Estimated by a model fitted to DFT

When Si on the Hf site next to the vanadium interstitial in monoclinic HfO2 (No. 14) is calculated with ML-predicted HSE (remark: shallow levels aren't counted), the (−3/−2) defect level below the bottom of the conduction band is 0.22 eV.